According to ML-r2SCAN+rVV10, tetragonal tin dioxide (100) on top of cubic MgSe₂(100) has an interface dipole (ID) of 0.56 eV.
At the ML-r2SCAN+rVV10 level, orthorhombic Sr₂SnS₄(010) on top of trigonal magnesium bromide (0001) shows an interface dipole (ID) of 0.32 eV.
At the ML-r2SCAN+rVV10 level, orthorhombic scandium monogermanide (001) on top of tetragonal CuBSe₂(110) shows an interface dipole (ID) of -0.74 eV.
According to ML-r2SCAN+rVV10, P21/m V2O5(001) on Pnna GeAsSe(001) has an interface dipole (ID) of 1.47 eV.
According to ML-r2SCAN+rVV10, hexagonal zirconium diboride (101̄1) on top of cubic SiGe(110), coincidence cell 2 has an interface dipole (ID) of -0.62 eV.
According to ML-r2SCAN+rVV10, cubic silver(100) on top of trigonal silica(101̄0), coincidence cell 2 has an interface dipole (ID) of -2.48 eV.
At the ML-r2SCAN+rVV10 level, C2/c GdNbO4(010) on F-43m CuCl(110) shows an interface dipole (ID) of -0.50 eV.
At the ML-r2SCAN+rVV10 level, orthorhombic dicalcium germanide (100) on top of cubic lanthanum hafnate (110) shows an interface dipole (ID) of 0.48 eV.
At the ML-r2SCAN+rVV10 level, orthorhombic copper diselenide (101) on top of hafnium oxide (100) (Pca2₁) shows an interface dipole (ID) of -0.45 eV.
At the ML-r2SCAN+rVV10 level, monoclinic LSO(111̄) on top of orthorhombic magnesium orthosilicate (010) shows an interface dipole (ID) of -0.12 eV.
At the ML-r2SCAN+rVV10 level, R32 Ni3Se2(10-11) on Pm-3m BaSnO3(110) shows an interface dipole (ID) of -0.12 eV.
At the ML-r2SCAN+rVV10 level, cubic zirconia(110) on top of tetragonal zinc indium telluride (001), coincidence cell 2 shows an interface dipole (ID) of -1.34 eV.
At the ML-r2SCAN+rVV10 level, Pnma GeSe(100) on Cm B4C(010) shows an interface dipole (ID) of -0.17 eV.
According to ML-r2SCAN+rVV10, trigonal CaO₂H₂(0001) on top of cubic iridium triantimonide (110) has an interface dipole (ID) of -1.99 eV.
At the ML-r2SCAN+rVV10 level, P21/c La2Si2O7(011) on Pm-3m CsHgF3(110) shows an interface dipole (ID) of -1.43 eV.
At the ML-r2SCAN+rVV10 level, tetragonal ruthenium dioxide (100) on top of tetragonal lanthanum copper oxyselenide (102) shows an interface dipole (ID) of 1.72 eV.
According to ML-r2SCAN+rVV10, cubic TiRe(111) on top of orthorhombic Te₂SO₇(110), coincidence cell 4 has an interface dipole (ID) of -1.61 eV.
According to ML-r2SCAN+rVV10, orthorhombic niobium monoboride (010) on top of tetragonal tin dioxide (100), coincidence cell 2 has an interface dipole (ID) of -1.90 eV.
At the ML-r2SCAN+rVV10 level, I4/mmm Sr2TiO4(001) on P212121 As2O5(101) shows an interface dipole (ID) of -2.92 eV.
At the ML-r2SCAN+rVV10 level, cubic cadmium selenide (110) on top of orthorhombic magnesium silicon nitride (010) shows an interface dipole (ID) of 0.50 eV.
According to ML-r2SCAN+rVV10, cubic TbHg(111) on top of tetragonal thorium oxytelluride (001) has an interface dipole (ID) of -1.67 eV.
According to ML-r2SCAN+rVV10, orthorhombic Bi₂TeO₆(110) on top of rhombohedral calcium hexafluoroplatinate (011̄2) has an interface dipole (ID) of -0.39 eV.
According to ML-r2SCAN+rVV10, trigonal dititanium oxide (0001) on top of cubic germanium(111) has an interface dipole (ID) of -0.02 eV.
At the ML-r2SCAN+rVV10 level, cubic gallium antimonide (111)A on top of trigonal CaMg₂Sb₂(0001), coincidence cell 2 shows an interface dipole (ID) of 0.74 eV.
According to ML-r2SCAN+rVV10, triclinic Te₃SeO₈(001) on top of orthorhombic K₂PtS₂(011), coincidence cell 2 has an interface dipole (ID) of 0.79 eV.
At the ML-r2SCAN+rVV10 level, hexagonal yttrium diboride (101̄1) on top of cubic silicon(100) shows an interface dipole (ID) of -1.58 eV.
According to ML-r2SCAN+rVV10, P63/mmc Ti2AlN(0001) on P3221 SiO2(01-11), fit 4 has an interface dipole (ID) of 0.05 eV.
According to ML-r2SCAN+rVV10, Fm-3m PbTe(100) on P4/nmm BaHfN2(001) has an interface dipole (ID) of 1.97 eV.
At the ML-r2SCAN+rVV10 level, P63/mmc LaSeF(10-10) on P-3m1 TiS2(0001) shows an interface dipole (ID) of -0.83 eV.
At the ML-r2SCAN+rVV10 level, P6/mmm NbB2(11-20) on I-42d CdSnP2(100) shows an interface dipole (ID) of -0.19 eV.
According to ML-r2SCAN+rVV10, cubic lanthanum hafnate (110) on top of hexagonal cadmium sulfide (112̄0) has an interface dipole (ID) of -1.10 eV.
According to ML-r2SCAN+rVV10, cubic silver(100) on top of rhombohedral Ba₂BiSbO₆(011̄2) has an interface dipole (ID) of 1.61 eV.